Crystal & Symmetry & System & Functional & ω at 50% κ$_{ph}$ accumulation [1/cm] \\
\hline
ordered Hg$_{0.5}$Cd$_{0.5}$S & R3m, no. 160 & 300 K & ML-r²SCAN+rVV10 & 54.5 \\
ZnBa$_3$S$_4$ & R$\bar{3}$c, no. 167 & 300 K & ML-r²SCAN & 34.0 \\
NaSi$_2$N$_3$ & Cmc2$_1$, no. 36 & 300 K & ML-r²SCAN & 110 \\
La2O2(CN2) & P-3m1 & at 300 K & ML-r²SCAN & 67.0 \\
PdNi$_4$HfCs$_9$N$_6$O$_9$ & P$\bar{1}$, no. 2 & 300 K & ML-r²SCAN+U & 30.7 \\
FeSO$_4$Cl & P$\bar{1}$, no. 2 & 300 K & ML-r²SCAN+U & 52.6 \\
LiGa3P2Se2 & P-4m2 & at 300 K & ML-r²SCAN & 61.5 \\
YBi3Te6 & P21/m & at 300 K & ML-r²SCAN+rVV10 & 21.4 \\
FeSc$_7$Pr$_7$Li$_8$O$_{27}$ & Pnma, no. 62 & 300 K & ML-r²SCAN+U & 52.1 \\
RbVP2Te7 & Pmn21 & at 300 K & ML-r²SCAN+rVV10 & 24.4 \\
Cs2HgSnS4 & I-42m & at 300 K & ML-r²SCAN & 26.2 \\
KLuP2O7 & P21/c & at 300 K & ML-r²SCAN & 48.7 \\
CrNa$_2$F$_6$ & P$\bar{6}$2m, no. 189 & 300 K & ML-r²SCAN+U & 59.2 \\
TiBiLiO$_4$ & P2/c, no. 13 & 300 K & ML-r²SCAN+rVV10 & 49.6 \\
VSnMgF$_6$ & P$\bar{3}$1c, no. 163 & 300 K & ML-r²SCAN+U & 58.7 \\
CrErO$_3$ & Pnma, no. 62 & 300 K & ML-r²SCAN+U & 61.6 \\
CuSr$_3$O$_4$ & R$\bar{3}$c, no. 167 & 300 K & ML-r²SCAN & 66.3 \\
Gd3TlO6 & Cmc21 & at 300 K & ML-r²SCAN & 43.7 \\
ZnIn2TeO3 & P1 & at 300 K & ML-r²SCAN & 40.9 \\
ReTi$_5$La$_8$O$_{24}$ & R$\bar{3}$, no. 148 & 300 K & ML-r²SCAN+U & 53.5 \\
MgGeB$_2$O$_6$ & R$\bar{3}$, no. 148 & 300 K & ML-r²SCAN & 123 \\
CdGdRbSe$_3$ & Cmcm, no. 63 & 300 K & ML-r²SCAN+rVV10 & 38.5 \\
Sm$_2$SiO$_4$S & Pbcm, no. 57 & 300 K & ML-r²SCAN & 57.7 \\
Mg2HfTe4 & C2/m & at 300 K & ML-r²SCAN+rVV10 & 35.5 \\